Within ML-HSE06 on a learned potential's paths, O vacancy hopping in Au$_2$SiO$_3$ in Cmcm (ion charge: -2, path: the easiest) is found to have a migration barrier E$_m$ of 1.02 eV.
Within ML-r2SCAN meta-GGA, a (131)-oriented Ba$_8$Co$_3$Si$_4$Ir surface in Amm2 is found to have a WF of 2.24 eV.
Within ML-r2SCAN+rVV10, RbMgCd$_3$Sb$_3$ (rubidium magnesium cadmium antimonide) in Pmm2 (remark: without LO-TO splitting) is found to have a top zone-centre optical mode of 245 1/cm.
a (100)-oriented BiPS$_4$ surface in C2/m (from the bulk band edges) was studied in ML-r2SCAN+rVV10, where its valence band maximum below the vacuum level equals 6.37 eV.
Within ML-DFT (PBEsol), Al4Si12Pt3C2 in P3m1 is found to have an incompressibility of 126 GPa.
Within ML-r2SCAN meta-GGA, a (10$\bar{1}$1)-oriented NiFeSGe$_2$ surface in P3m1 is found to have a surface formation energy of 0.71 J m-2.
Within ML-r2SCAN+U, W$_2$PtInBa$_2$O$_8$ in Fm$\bar{3}$m is found to have an incompressibility of 177 GPa.
Within ML-HSE06 hybrid DFT, MgGe$_2$O$_5$ in C2/c is found to have a predicted band gap E$_g$ of 4.58 eV.
a MoHf/a-SiO$_2$ stack was studied in ML-r2SCAN meta-GGA (remark: a learned potential made the glass; this method failed a lab check), where its metal gate effective work function equals 3.80 eV.
Within ML-r2SCAN+rVV10 with HSE06 band edges, Os(0001) on TiO2(110) (brookite structure) is found to have an electron injection barrier of 0.59 eV.
Within ML-r2SCAN+rVV10, HgGa$_2$Se$_4$ (mercury gallium selenide) in I$\bar{4}$ is found to have a G of 21.3 GPa.
Within ML-HSE06 hybrid DFT, Na2HfTeO6 in P-31c is found to have an electronic contribution to the dielectric constant of 3.00.
a-Si$_{0.6}$Ge$_{0.4}$O$_2$ on top of 4H-SiC was studied in ML-r2SCAN with hybrid band edges (remark: a learned potential made the glass; this method failed a lab check), where its conduction-band offset ΔE$_c$ (barrier for electrons) equals 1.66 eV.
a-N$_{0.55}$Fe$_{0.3}$Hf$_{0.1}$W$_{0.05}$ was studied in ML-r2SCAN meta-GGA (remark: a learned potential made the glass; the modulus is about 15% above a fully relaxed glass's), where its Young's modulus equals 130 GPa.
Within ML-r2SCAN+rVV10, bilayer TaTe$_2$ (remark: this method failed a lab check) is found to have a work of separation W$_{sep}$ of 0.413 J m-2.
La2AuGe in P63/mmc was studied in ML-r2SCAN meta-GGA, where its G equals 20.9 GPa.
Within ML-r2SCAN, quasi-harmonic to first order, Hg$_2$Cu$_2$GaKO$_7$ in P1 is found to have a r2SCAN-calculated average linear thermal expansivity at T = 300 K of 12.1 ×10⁻⁶ K⁻¹.
Si$_{0.875}$Sn$_{0.125}$/Si$_{0.8125}$Ge$_{0.1875}$, coherently strained to (001)-oriented Ge was studied in ML-HSE06 with spin–orbit coupling (remark: this method failed a lab check), where its valence band offset of Si$_{0.875}$Sn$_{0.125}$ with respect to Si$_{0.8125}$Ge$_{0.1875}$ equals 0.03 eV.
Within ML-r2SCAN meta-GGA, Rb4Ti3Si2Pb7O26 in Cmmm (remark: without LO-TO splitting) is found to have a top zone-centre optical mode of 886 1/cm.
Within ML-r2SCAN meta-GGA, a (111) slab of YCu$_3$Mg$_4$O$_{12}$ (yttrium copper magnesium oxide) in Im$\bar{3}$ is found to have a surface formation energy of 1.30 J m-2.
Within ML-r2SCAN+rVV10, Pb(001) on Pt2Si(101) (ThH2 structure) (remark: this method failed a lab check) is found to have a W$_{sep}$ of 1.69 J m-2.
Within ML-r2SCAN+U, MgB$_4$O$_7$ in P6$_3$cm is found to have an average electron effective mass of 0.61 m₀.
Within ML-r2SCAN meta-GGA, a (001)-oriented NiSr$_2$K$_2$H$_3$F$_5$ surface in C2/m is found to have a valence band maximum below the vacuum level of 4.05 eV.
Within ML-r2SCAN+rVV10 with HSE06 band edges, As replacing S in GeS$_2$ in P2$_1$/c (remark: further charges may be stable) is found to have a (+/0) level relative to the valence band maximum of 1.15 eV.
P4/mmm TiAl(101) on Pm-3m BaSnO3(110) was studied in ML-r2SCAN+rVV10 with HSE06 band edges (remark: this method failed a lab check), where its electron injection barrier equals -0.75 eV.
Within ML-r2SCAN+rVV10, Cr$_2$PbSe$_5$ (chromium lead selenide) in C2/m is found to have an E$_{form}$ of -0.64 eV atom⁻¹.
Within ML-r2SCAN meta-GGA, NaAcRuH6 in P3m1, No. 156 is found to have an incompressibility of 56 GPa.
TlCl (thallium chloride) in Cmcm was studied in ML-r2SCAN+rVV10 (remark: without LO-TO splitting), where its top zone-centre optical mode equals 140 1/cm.
Within ML-r2SCAN with hybrid band edges, a-Sn$_{0.6}$Al$_{0.4}$O$_{1.8}$ on top of GaN (remark: a learned potential made the glass; this method failed a lab check) is found to have a conduction-band offset ΔE$_c$ (barrier for electrons) of -0.41 eV.
the monoclinic ZrTe$_3$(001)/trigonal BiPO$_4$(10$\bar{1}$0) contact was studied in ML-r2SCAN+rVV10 with HSE06 band edges (remark: this method failed a lab check), where its electron injection barrier equals 1.70 eV.
K3RbYNO10 in I-42m was studied in ML-r2SCAN meta-GGA, where its ε(0) equals 7.7.
Within ML-r2SCAN meta-GGA, a (100) slab of BaMgBr$_4$ (barium magnesium bromide) in P2/c is found to have a surface formation energy of 0.19 J m-2.